Estimates, from a fitted model

For each compound: ML-estimated fundamental gap [electron volts]; ML-estimated static relative permittivity; ML-estimated high-frequency dielectric constant; ML-estimated melting temperature [K]; ML-estimated atomic volume [Å³]
CsAg5(PS4)2 | 2.6 9 5.5 960 23
AlAgGeS$_{4}$ | 3.1 8 5.4 1100 22
MnGe$_{0.03}$Ti$_{0.97}$B$_{2}$O$_{6}$ | 2.5 13 4.10 1400 9.6
Cu$_{3}$Er$_{2}$KSe$_{5}$ | 1.7 14 7.2 1400 22
BaP$_{2}$F$_{12}$ | 10.8 4.4 1.82 440 14.7
Zn$_{0.99}$Cd$_{0.01}$S | 3.6 8 5.1 1900 19.9
TlBi$_{0.37}$Sb$_{0.63}$Te$_{2}$ | 0.14 210 34.4 870 33
Ca$_{2}$GaInO$_{5}$ | 4.0 12 3.50 2000 13.3
Li1.6Cu0.4ZnSiS4 | 3.4 7.8 4.65 1200 18.9
SrSiAg2Te4 | 1.1 14 8.6 1100 30
Zn$_{2}$Se$_{3}$O$_{8}$ (C2/c) | 4.4 10 3.52 790 14.0
CuAgSnHgSe4 | 0.61 16 10.3 950 26
Sr2FeRuO6 | 1.1 29 6.8 1900 12.2
Ba2TaN3 | 2.3 19 5.6 1800 19.9
Cu6NSe5Br (F-43m) | 1.3 11 8.6 940 19.0
Cs$_{2}$Mo$_{0.1}$W$_{0.9}$Br$_{6}$ | 1.4 6.7 3.89 850 34
Bi$_{2}$Cd$_{3}$Se$_{2}$F$_{8}$ | 3.0 24 4.31 1000 17.1
HgSnLi$_{2}$Se$_{4}$ | 1.5 12 6.2 980 26
ScTmGe$_{2}$O$_{7}$ | 5.5 10 3.37 1900 12.7
RbBr$_{3}$ | 2.4 6.3 3.51 480 35
Tl2GeS3 | 2.1 21 6.7 770 27
Ba3S9Ta2Zn | 1.7 32 7.0 1500 24
Hg$_{3}$YSb$_{3}$ | 0.15 28 19.5 800 28
Pb0.7Hg0.3S | 1.4 68 11.3 980 25
HoKSiS$_{4}$ | 3.6 10 4.62 1400 24
AsCu$_{0.9}$K$_{2.1}$Nb$_{2}$O$_{11}$ | 2.5 13 3.51 1300 15.0
Mg2Si2Ge3 | 0.73 23 16.4 900 21
Zn2GaAgS4 | 2.8 8 5.4 1500 20
BaY$_{2}$Ni$_{0.05}$Cu$_{0.95}$O$_{5}$ | 2.2 17 4.38 2200 13.6
K6HgTe4 | 1.9 8 4.36 1000 39
K2Hg2Te3 (P21/c) | 1.6 13 7.0 860 35
Ag2CdSn0.1Si0.9Te4 | 1.3 11 8.5 980 31